| formula | method | remark | electron barrier from the first layer into the second [eV] |
|---|---|---|---|
| Si₀.₇₅Ge₀.₁₅₆₂₅Sn₀.₀₉₃₇₅/Si heterojunction, coherently strained to (001)-oriented Ge | ML-HSE06 + SOC | this method failed a lab check | -0.3 |
| HgMgSe (6.25% Hg)/HgMgSe (43.75% Hg) heterojunction, coherently strained to (001)-oriented Hg₀.₄₃₇₅Mg₀.₅₆₂₅Se | ML-HSE06 + SOC | this method failed a lab check | -0.9 |
| AlGaP (56.25% Al)/ZnMgS (37.5% Zn) heterojunction, coherently strained to (110)-oriented Zn₀.₃₁₂₅Cd₀.₆₈₇₅Se | ML-HSE06 + SOC | this method failed a lab check | 0.3 |
| AlAs/ZnSe on In0.625Al0.375As(001) | ML-HSE06 + SOC | this method failed a lab check | -0.2 |
| In0.1875Al0.4375Ga0.375N/In0.0625Al0.3125Ga0.625N on In0.3125Al0.6875N(10−10) | ML-HSE06 + SOC | this method failed a lab check | 0.2 |
| InGaSb (31.25% In)/AlGaSb (12.5% Al) heterojunction, coherently strained to (001)-oriented InAs | ML-HSE06 + SOC | this method failed a lab check | 0.2 |
| AlAsP (12.5% P)/AlGaAs (62.5% Al) heterojunction, coherently strained to (001)-oriented GaAs | ML-HSE06 + SOC | this method failed a lab check | 0.3 |
| CdMgSe (18.75% Cd)/MgSSe (18.75% Se) heterojunction, coherently strained to (110)-oriented InP | ML-HSE06 + SOC | this method failed a lab check | 0.3 |
| GaPSb (50% Sb)/HgZnS (62.5% Hg) heterojunction, coherently strained to (001)-oriented GaAs | ML-HSE06 + SOC | this method failed a lab check | -1.2 |
| In0.8125Al0.1875As/In0.375Al0.625As0.5Sb0.5 on ZnTe(001) | ML-HSE06 + SOC | this method failed a lab check | 0.8 |
| ZnMgS (25% Zn)/ZnMgS (18.75% Zn) heterojunction, coherently strained to (110)-oriented GaAs | ML-HSE06 + SOC | this method failed a lab check | 0.0 |
| InAs/AlP heterojunction, coherently strained to (001)-oriented In₀.₈₇₅Al₀.₁₂₅P | ML-HSE06 + SOC | this method failed a lab check | 0.4 |
| InAlAs (81.25% In)/GaAsSb (50% Sb) heterojunction, coherently strained to (110)-oriented InP | ML-HSE06 + SOC | this method failed a lab check | 0.3 |
| AlGaN (18.75% Al)/InAlN (18.75% In) heterojunction, coherently strained to (10−10)-oriented In₀.₂₅Ga₀.₇₅N | ML-HSE06 + SOC | this method failed a lab check | 0.2 |
| In0.6875Ga0.3125As0.25P0.75/In0.6875Al0.0625Ga0.25As on In0.5Ga0.5As(110) | ML-HSE06 + SOC | this method failed a lab check | -0.2 |
| Al0.9375Ga0.0625P0.75Sb0.25/Al0.5Ga0.5P on GaP(110) | ML-HSE06 + SOC | this method failed a lab check | 0.5 |